Rough figures, taken from calculations and perturbed at random.

The table lists the approximate DFT (r2SCAN) interface segregation energy with respect to a bulk-like site in GaAs for interfacial As-site Bi in the In0.25Ga0.75As/GaAs(001) heterostructure (1.56×10¹⁴ atoms/cm²) as about 0.04 eV.
For reference, the approximate DFT (r2SCAN) interface segregation energy with respect to a bulk-like site in Si0.5Ge0.5 for substitutional As on Ge or Si sites at the Si0.5Ge0.5/Si(110) interface (0.6×10¹⁴ atoms/cm²) (remark: the alloy is an ordered stand-in) is -0.02 eV.
Evaluating the interface segregation energy with respect to a bulk-like site in Al0.5Ga0.5As for the Sn-on-Al or Sn-on-Ga substitutional defect at the interface of Al0.5Ga0.5As on (001) GaAs (1.56×10¹⁴ atoms/cm²) with approximate hybrid DFT (HSE06) gives about 0.1 eV.
Entry for Mn in place of Al or Ga at the interface of Al0.25Ga0.75N on GaN(0001) (2.85×10¹⁴ per cm²): approximate DFT (r2SCAN) interface segregation energy with respect to a bulk-like site in GaN = about 0.02 eV.
